Machine-learning estimates, not calculations

I-42d CuInTe2(110) on R-3m RbTbSe2(10-14) / ML-r2SCAN+rVV10 / work of separation 0.43 J/m²
Heusler Co2MnGe(111)/trigonal SrMg2As2(10-11) interface / ML-r2SCAN+rVV10 (remark: this method failed a lab check: work of separation) / work of separation 1.92 J/m²
palmierite-type Ba3V2O8(01-12)/cubic TlBr(110) interface / ML-r2SCAN+rVV10 / work of separation 0.75 J/m²
Fd-3m C(100) on Cmcm Gd3NbO7(010) / ML-r2SCAN+rVV10 / work of separation 2.7 J/m²
rhombohedral Sb2Te3(0001)/rhombohedral CaCN2(01-12) interface / ML-r2SCAN+rVV10 / work of separation 0.31 J/m²
Pnma HfSi(001) on C2/m Y2Si2O7(110) / ML-r2SCAN+rVV10 (remark: this method failed a lab check: work of separation) / work of separation 1.27 J/m²
orthorhombic NaAlF4(010)/cubic C(100) interface / ML-r2SCAN+rVV10 / work of separation 0.29 J/m²
orthorhombic Cu2SnTe3(010)/orthorhombic CaAg(010) interface / ML-r2SCAN+rVV10 / work of separation 1.49 J/m²
hexagonal Pt2B(0001)/TiO2(101) [I41/amd] interface / ML-r2SCAN+rVV10 (remark: this method failed a lab check: work of separation) / work of separation 1.01 J/m²
Sc(0001)/Sn-terminated SrSnO3(010) / ML-r2SCAN+rVV10 (remark: this method failed a lab check: a work of adhesion's change between two substrates) / work of separation 5.75 J/m²
tetragonal TaO2(100)/rhombohedral Cs2O(0001) interface / ML-r2SCAN+rVV10 (remark: this method failed a lab check: work of separation) / work of separation 0.6 J/m²
Im-3m Na(110) on P4/mmm FePt(101) / ML-r2SCAN+rVV10 / work of separation 1.59 J/m²
antifluorite Mg2Si(110)/cubic Li3Sb(100) interface / ML-r2SCAN+rVV10 / work of separation 0.96 J/m²
Pb(111) on Na2O(110) (antifluorite structure) / ML-r2SCAN+rVV10 (remark: this method failed a lab check: a work of adhesion's change between two substrates) / work of separation 0.82 J/m²
orthorhombic Hf3AlN(010)/tetragonal CuAu(001) interface / ML-r2SCAN+rVV10 / work of separation 4.45 J/m²
fcc Ag(110)/monoclinic BiVO4(11-1) interface / ML-r2SCAN+rVV10 (remark: this method failed a lab check: work of separation) / work of separation 0.79 J/m²
monoclinic CuAl(001)/cubic YMg(100) interface / ML-r2SCAN+rVV10 / work of separation 3.11 J/m²
orthorhombic Zn2SnO4(001) [spinel (100)]/tetragonal LaOF(100) interface / ML-r2SCAN+rVV10 / work of separation 1.74 J/m²
P4/mmm MnAl(001) on P-62m TaN(11-20) / ML-r2SCAN+rVV10 / work of separation 3.51 J/m²
Pm-3m SmRh(111) on I4/mmm NbPd3(112) / ML-r2SCAN+rVV10 / work of separation 3.41 J/m²
trigonal Ag2F(10-10)/orthorhombic Zn2SnO4(001) [spinel (100)] interface / ML-r2SCAN+rVV10 (remark: this method failed a lab check: work of separation) / work of separation 1.85 J/m²
C2/m Gd3BiO3(100) on P-4m2 AlInP2(001) [zincblende (100)] / ML-r2SCAN+rVV10 / work of separation 0.98 J/m²
rhombohedral AlF3(11-20)/cubic CsCl(110) interface / ML-r2SCAN+rVV10 / work of separation 0.31 J/m²
cubic Nb3Sn(100)/orthorhombic Ir2Si(001) interface / ML-r2SCAN+rVV10 / work of separation 4.35 J/m²
orthorhombic W2C(010)/orthorhombic Ni2Ge(101) interface / ML-r2SCAN+rVV10 / work of separation 4.2 J/m²
cubic Fe4N(110)/bcc Mo(100) interface / ML-r2SCAN+rVV10 / work of separation 4.62 J/m²
rhombohedral Ni3S2(10-11)/tetragonal MnO2(100) interface / ML-r2SCAN+rVV10 (remark: this method failed a lab check: work of separation) / work of separation 0.91 J/m²
4H SiC(0001)A on R-3m AgScO2(0001) / ML-r2SCAN+rVV10 / work of separation 1.99 J/m²
rhombohedral Bi(01-12)/C15 PrMg2(110) interface / ML-r2SCAN+rVV10 / work of separation 1.72 J/m²
cubic BaMoO3(110)/anti-ThCr2Si2-type Gd2BiO2(001) interface / ML-r2SCAN+rVV10 / work of separation 2.14 J/m²
1T-PdTe2(0001)/C40 NbGe2(10-11) interface / ML-r2SCAN+rVV10 / work of separation 1.55 J/m²
P63/mmc Ru(0001) on I4/mmm TiGa3(001) / ML-r2SCAN+rVV10 / work of separation 4.5 J/m²